| Formula | Space group | Functional | Remark | Maximum zone-center phonon frequency (no LO-TO splitting) [cm^-1] |
|---|---|---|---|---|
| MnAl$_7$Nb$_7$WO$_{32}$ | Pm, monoclinic | ML-DFT-r2SCAN | without LO-TO splitting | 919 |
| CdNa<sub>2</sub>S<sub>2</sub>SeTeZr | #8 | ML-r²SCANh | without LO-TO splitting | 313 |